CdAlAsSe [Pca2<sub>1</sub>]; ML-r²SCAN; conduction-band polaron binding energy: 9 meV
YBi2O4F [C2]; ML-r²SCAN; conduction-band polaron binding energy: 99 meV
K2Se2 [P63/m]; ML-r2SCAN+rVV10 and r2SCAN; conduction-band polaron binding energy: 47 meV
Li2H6PtSeO8 [P-3]; ML-r2SCAN+rVV10 and r2SCAN; conduction-band polaron binding energy: 272 meV
Ca<sub>2</sub>PN<sub>3</sub> [Cmce]; ML-r²SCAN; conduction-band polaron binding energy: 126 meV
Ca<sub>6</sub>GaSb<sub>5</sub> [P6<sub>3</sub>/mcm]; ML-r²SCAN; conduction-band polaron binding energy: 20 meV
SnIn2Te4 [Pnma]; ML-r²SCAN; conduction-band polaron binding energy: 11 meV
CsLiS [Pmmn]; ML-r²SCAN; conduction-band polaron binding energy: 69 meV
YO<sub>2</sub> [Pnma]; ML-r2SCAN+rVV10 and r2SCAN; conduction-band polaron binding energy: 213 meV
CaGa<sub>2</sub>O<sub>4</sub> (calcium gallate) [Cmc2<sub>1</sub>]; ML-r²SCAN; conduction-band polaron binding energy: 119 meV
Ag<sub>2</sub>Cu<sub>2</sub>TiSe<sub>4</sub> [I-42m]; ML-r²SCAN; conduction-band polaron binding energy: 14 meV
HgBeS<sub>2</sub> [Pna2<sub>1</sub>]; ML-r²SCAN; conduction-band polaron binding energy: 27 meV
Sr<sub>2</sub>AlO<sub>3</sub>Br [P4/nmm]; ML-r²SCAN; conduction-band polaron binding energy: 130 meV
SnSeO<sub>3</sub> [P2<sub>1</sub>/m]; ML-r²SCAN; conduction-band polaron binding energy: 121 meV
SeReO<sub>4</sub> [Cc]; ML-r²SCAN; conduction-band polaron binding energy: 124 meV
NaMg<sub>3</sub>PaTeO<sub>9</sub> [P3]; ML-r2SCAN+rVV10 and r2SCAN; conduction-band polaron binding energy: 306 meV
C6H5IO [P-1]; ML-r²SCAN; conduction-band polaron binding energy: 93 meV
Sr<sub>7</sub>Mg<sub>4</sub>Sc<sub>6</sub>Se<sub>15</sub>S<sub>5</sub> [P3m1]; ML-r²SCAN; conduction-band polaron binding energy: 73 meV
Mg4As6TeN12 [I-43m]; ML-r²SCAN; conduction-band polaron binding energy: 61 meV
Ca(AsF<sub>6</sub>)F [P-1]; ML-r²SCAN; conduction-band polaron binding energy: 268 meV
PrLaSe3 [Cmcm]; ML-r2SCAN+rVV10 and r2SCAN; conduction-band polaron binding energy: 33 meV
Lu2GeO5 [Pnma]; ML-r²SCAN; conduction-band polaron binding energy: 120 meV
SrPbHg<sub>2</sub>F<sub>8</sub> [I-4m2]; ML-r²SCAN; conduction-band polaron binding energy: 197 meV
Ta<sub>12</sub>WO<sub>33</sub> [C2]; ML-r²SCAN; conduction-band polaron binding energy: 202 meV